Machine-learning estimates, not calculations

When interstitial H next to interstitial K in alpha-quartz SiO2 in P3221 is calculated with ML-estimated HSE06 (remark: shallow levels aren't counted), the +2/0 thermodynamic level (from VBM) is 3.71 eV.
When Co at an interstitial site immediately neighbouring substitutional Nb on the Al site in α-Al2O3 is calculated with ML-estimated HSE06 (remark: shallow levels aren't counted), the transition level for -2/-3 relative to the VBM is 7.95 eV.
When interstitial Li next to interstitial vanadium (V, which isn't a vacancy) in monoclinic HfO2 in P21/c is calculated with estimated hybrid DFT (HSE06) (remark: shallow levels aren't counted), the transition level above valence band (+4/+3) is 2.34 eV.
When the 1NN complex of Mg on the Si sublattice with Be at a site normally held by C in 4H-SiC in P63mc is calculated with ML-HSE06 (remark: shallow levels aren't counted), the ε(+2/+1) − E_V is 0.15 eV.